Estimates for ideal, clean interfaces

| compound | functional | work of separation [J/m²] |
|---|---|---|
| cubic carbon(110)/CaAgAs(0001) junction | ML-predicted r2SCAN+rVV10 | 1.6 |